Surrogate-model predictions

Formula  Theory  Remark  Work of separation [J/m²]
YP (100)/MoP₂ (010) interface  surrogate r²SCAN+rVV10  -  0.9
film of CuZn (110) on Si₃N₄ (101̄0) (α-silicon nitride structure)  surrogate r²SCAN+rVV10  this method failed its lab check  2.1
BeTe (110)/KMgF₃ (110) interface  surrogate r²SCAN+rVV10  -  1.08
Immm Nb3B4(001) on P4132 Nb3Al2C(100)  surrogate r²SCAN+rVV10  -  4.91